Estimated by a model fitted to DFT

ordered Hf$_{0.5}$Zr$_{0.5}$O$_{2}$ [Pc, #7], complex formed by a Ta-on-Zr substitution and a K interstitial defect (Ta$_{Zr}$–K$_{i}$), an ordered alloy by estimated HSE06 (remark: shallow levels aren't counted) → (+2/+1) thermodynamic transition level above the valence band edge 4.51 eV
theta-Al$_{2}$O$_{3}$, complex formed by a F-on-O substitution and a S-on-O substitution (FO–SO) by ML-estimated HSE06 (remark: shallow levels aren't counted) → (+3/+1) thermodynamic transition level above the valence band edge 0.77 eV
baddeleyite (ZrO$_{2}$), complex formed by a Te-on-O substitution and a Zr vacancy (TeO–VZr) by surrogate HSE06 (remark: shallow levels aren't counted) → (+4/+2) thermodynamic transition level above the valence band edge 1.44 eV
4H-SiC, complex formed by a P-on-Si substitution and a C vacancy (PSi–VC) by ML-estimated HSE06 → pairing energy for P$_{Si}^{•}$ + V$_{C}^{••}$ -> (P$_{Si}$–V$_{C}$)$^{•••}$ (energy released on pairing) -0.62 eV
quartz (SiO$_{2}$) [P3$_{2}$21, #154], complex formed by an Al-on-Si substitution and a Te-on-O substitution (AlSi–TeO) by ML-predicted HSE06 (remark: shallow levels aren't counted) → (+1/0) thermodynamic transition level above the valence band edge 2.52 eV
m-HfO$_{2}$, complex formed by a W-on-Hf substitution and a Fe interstitial defect (W$_{Hf}$–Fe$_{i}$) by ML-estimated HSE06 → pairing energy for W$_{Hf}^{••}$ + Fe$_{i}^{••}$ -> (W$_{Hf}$–Fe$_{i}$)$^{••••}$ (energy released on pairing) -0.59 eV
GaN, complex formed by an Ag-on-Ga substitution and an Y-on-Ga substitution (AgGa–YGa) by ML-estimated HSE06 → pairing energy for Ag$_{Ga}^{×}$ + Y$_{Ga}^{×}$ -> (Ag$_{Ga}$–Y$_{Ga}$)$^{×}$ (energy released on pairing) 0.11 eV
ZnTe, migration of the Ta interstitial, q = +1 by ML-r²SCAN → migration barrier 1.35 eV
zinc-blende ZnS [F-43m], Cd on Zn's site next to interstitial K by ML-HSE06 → pairing energy for p-type limit, E$_{F}$ = E$_{v}$ (energy released on pairing) 0.06 eV
Ge, complex formed by a N interstitial defect and a Na interstitial defect (N$_{i}$–Na$_{i}$) by ML-predicted HSE06 → pairing energy for N$_{i}$′ + Na$_{i}^{•}$ -> (N$_{i}$–Na$_{i}$)$^{×}$ (energy released on pairing) 0.95 eV
monoclinic Ga$_{2}$O$_{3}$, complex formed by a Mg-on-Ga substitution and a N interstitial defect (Mg$_{Ga}$–N$_{i}$) by surrogate HSE06 (remark: shallow levels aren't counted) → (+1/0) thermodynamic transition level above the valence band edge 1.88 eV
cubic CaF$_{2}$, complex formed by a Ba-on-Ca substitution and a Ta-on-Ca substitution (BaCa–TaCa) by ML-HSE06 (remark: shallow levels aren't counted) → (0/-1) thermodynamic transition level above the valence band edge 8.34 eV
bromellite (BeO), complex formed by an As-on-Be substitution and a Zn-on-Be substitution (AsBe–ZnBe) by ML-HSE06 → pairing energy for neutral defects (energy released on pairing) 0.28 eV
alpha-SnO [P4/nmm, #129], complex formed by an Al-on-Sn substitution and a Zr-on-Sn substitution (AlSn–ZrSn) by ML-predicted HSE06 → pairing energy for Al$_{Sn}^{•}$ + Zr$_{Sn}^{×}$ -> (Al$_{Sn}$–Zr$_{Sn}$)$^{•}$ (energy released on pairing) 0.03 eV
cubic Sc$_{2}$O$_{3}$ [Ia$\bar{3}$, #206], complex formed by a Se-on-O substitution and a Li interstitial defect (Se$_{O}$–Li$_{i}$) by ML-HSE06 → pairing energy for n-type limit, E$_{F}$ = E$_{c}$ (energy released on pairing) 0.45 eV
MgO [Fm-3m], Sc on Mg's site next to interstitial Mn by ML-HSE06 → pairing energy for Sc$_{Mg}^{•}$ + Mn$_{i}$′ -> (Sc$_{Mg}$–Mn$_{i}$)$^{×}$ (energy released on pairing) 1.03 eV